formula  symmetry  case  functional  remark  result
Pd3Cu2Zn  P63  -  ML-r²SCAN  -  intrinsic resistivity at 300 K 4.07 μΩ·cm
amorphous Sn6Te57S37  -  -  ML-r²SCAN with HSE06's shift  a learned potential made the glass; this method failed a lab check  estimated Tauc optical gap 0.59 eV
BiGa₂O₃F₃  No. 2  -  ML-G0W0 with spin-orbit coupling  -  estimated band gap 5.56 eV
Ga7BN8  Cm  Ga migration by the vacancy mechanism, charge: 3, path: the easiest  ML-HSE06 on a learned potential's paths  -  activation barrier for hopping 1.80 eV
magnesium iron tantalum oxide Mg₂FeTaO₆  No. 146  -  ML-r²SCAN+U and HSE06  -  static ε_r 19.4
Co₁₃Zn₂ intermetallic  No. 2  (001) surface plane  ML-r²SCAN  -  ΔE_O* (r2SCAN) -0.10 eV
dysprosium indium selenide Dy₂In₂Se₅  No. 164  -  ML-r²SCAN+rVV10  -  bulk modulus K 34.4 GPa
Ag₈Mg₃Al₄TaF₂₈  No. 1  -  ML-HSE  -  estimated band gap 1.19 eV
wolframite-type InTaO₄(010) covered by Ta(110)  -  -  ML-r²SCAN+rVV10  this method failed a lab check  interfacial cleavage energy 2.76 J m-2
KLiHfO3  Cmcm  -  ML-r²SCAN  without LO-TO splitting  highest optical phonon frequency at Γ 763 cm^-1
Tc₃Ca/ZrO₂ stack  -  -  ML-r²SCAN  a learned potential made the glass; this method failed a lab check  effective workfunction Φ_eff 3.57 eV
MgWO₄ (magnesium tungsten oxide)  No. 12  interstitial O  ML-r²SCAN with HSE06 band edges  further charges may be stable  donor level (+1/0) above E_v 1.56 eV